Neural-network predictions:

When As2NiRh [Cmcm] is calculated with ML-r2SCAN+rVV10, the figure of merit ρ0λ is 14 ×10⁻¹⁶ Ω m².
We ran ML-r2SCAN on Au2CoFeHf2In2 [P-4m2] and found that its figure of merit ρ0λ is 20 ×10⁻¹⁶ Ω m².
When In9La2Y [P4/mmm] is calculated with ML-r2SCAN, the figure of merit ρ0λ is 14 ×10⁻¹⁶ Ω m².
We ran ML-r2SCAN+rVV10 on BiPdS [P213] and found that its figure of merit ρ0λ is 31 ×10⁻¹⁶ Ω m².
We ran ML-r2SCAN on ordered CuGa3.5Al0.5 [P-4m2] and found that its figure of merit ρ0λ is 11 ×10⁻¹⁶ Ω m².
We ran ML-r2SCAN on Ba5Ga5V [P-6m2] and found that its figure of merit ρ0λ is 63 ×10⁻¹⁶ Ω m².
When Ag3Cs3Ge13Si15Sr6 [P-3m1] is calculated with ML-r2SCAN, the figure of merit ρ0λ is 65 ×10⁻¹⁶ Ω m².
We ran ML-r2SCAN on Sc2InGa4 [Cmmm] and found that its figure of merit ρ0λ is 15 ×10⁻¹⁶ Ω m².
We ran ML-r2SCAN+rVV10 on Au7Pb2Pd3Sb15Sr7 [P-6m2] and found that its figure of merit ρ0λ is 31 ×10⁻¹⁶ Ω m².
When ordered Ba0.75Ca0.25HfGe2 [C2/c] is calculated with ML-r2SCAN, the figure of merit ρ0λ is 49 ×10⁻¹⁶ Ω m².
We ran ML-r2SCAN on Pd5ScSi4 [P4/mmm] and found that its figure of merit ρ0λ is 12 ×10⁻¹⁶ Ω m².
We ran ML-r2SCAN on SrYPd [P4/nmm] and found that its figure of merit ρ0λ is 20 ×10⁻¹⁶ Ω m².
We ran ML-r2SCAN on Ag2Ga3Y2 [Amm2] and found that its figure of merit ρ0λ is 20 ×10⁻¹⁶ Ω m².
When GaNi5 [C2/m] is calculated with ML-r2SCAN, the figure of merit ρ0λ is 9 ×10⁻¹⁶ Ω m².
We ran ML-r2SCAN+rVV10 on OsTe2 [C2/m] and found that its figure of merit ρ0λ is 188 ×10⁻¹⁶ Ω m².
When CoGe4Ir3Y2 [P-4m2] is calculated with ML-r2SCAN, the figure of merit ρ0λ is 18 ×10⁻¹⁶ Ω m².